Output of a DFT surrogate

With ML-r2SCAN+rVV10 with HSE06 band edges, we obtain for a hexagonal Ti₂AlC (0001)/cubic Mg₂Sn (111) stack (remark: this method failed a lab check) an electron barrier of -0.20 eV. With ML-GW (G₀W₀@r2SCAN), we obtain for Al₉GaIn₂P₁₂ (Pmm2) an estimated band gap of 2.62 eV. With ML-DFT-HSE06, we obtain for CSr₂ (P4/mmm) an estimated band gap of 0.00 eV. With ML-r2SCAN+rVV10, we obtain for a pyroxene-type BiGaO₃ (001)/orthorhombic MgTi₂O₅ (001) junction (remark: this method failed a lab check) a work of separation of 1.11 J/m². Calculations on Sr2SbAlSe5 (Cmc21) with ML-r2SCAN+rVV10 yield a mean electron mass of 0.49 m_e. Calculations on CaN₄Sc₂Si (I4̄2m) with ML-DFT-HSE06 yield an estimated band gap of 3.33 eV. Calculations on Si-Sc-O glass (cation ratio Si:Sc = 67:33) with ML-DFT-r2SCAN (remark: a learned potential made the glass) yield an estimated gap with tail states of 4.32 eV. Calculations on a (101̄2)-oriented surface of GeTe₂Ti₆ (P6̄2m) with ML-r2SCAN+rVV10 yield a work function of 3.71 eV.